ML-r²SCAN+D3 gives melt-quenched amorphous germanium-antimony-tellurium-selenium (20 at.% Ge, 7 at.% Sb, 36 at.% Te and 37 at.% Se) (remark: a learned potential made the glass) an estimated gap without tail states of 1.24 eV. ML-HSE06 gives amorphous As38Ge6Se38S18 (remark: a learned potential made the glass) an estimated gap without tail states of 2.33 eV. ML-r2SCAN gives melt-quenched amorphous Sc20.9Si13.4Ta5.1O39.3N21.2 (remark: a learned potential made the glass) an estimated gap with tail states of 2.94 eV. ML-HSE06 predicts that melt-quenched amorphous germanium-silicon-antimony-sulfur (20 at.% Ge, 28 at.% Si, 7 at.% Sb and 45 at.% S) (remark: a learned potential made the glass) has an estimated gap without tail states of 2.17 eV. ML-HSE06 gives melt-quenched amorphous Ta17.4Si15.4O53.1N14.1 (remark: a learned potential made the glass) an estimated gap with tail states of 3.52 eV. ML-HSE06 predicts that amorphous S80Y20 oxide (remark: a learned potential made the glass) has an estimated gap with tail states of 5.63 eV. ML-r2SCAN gives amorphous Si65Ti35 oxide (remark: a learned potential made the glass) an estimated gap with tail states of 3.42 eV. ML-r2SCAN predicts that melt-quenched amorphous Si16.2Al12.5Y8.1O63.2 (remark: a learned potential made the glass) has an estimated gap with tail states of 4.59 eV.